# Values estimated by a neural network for materials that may not exist (not calculations)

triclinic Bi4O4C2Pt (space group P1) (at 300 K) was studied in ML-r2SCAN meta-GGA, where its frequency below which heat is carried (50%) equals 28.3 cm-1.
Within ML-r2SCAN meta-GGA, La3Mo2N6 (space group I4/mmm) is found to have an interband ε2 (0.5 eV) of 24.6.